Machine-learning estimates, not calculations

[ML-r²SCAN+rVV10] Fm-3m CaF2(110) on top of Fm-3m NaCl(110): interfacial work of separation = 0.77 J/m²